Machine-learning estimates, not calculations

Calculations on As hopping between interstitial positions in 3C-CSi (space group F-43m) (2+ charge state) with ML-DFT-r2SCAN yield a migration barrier of 2.76 eV.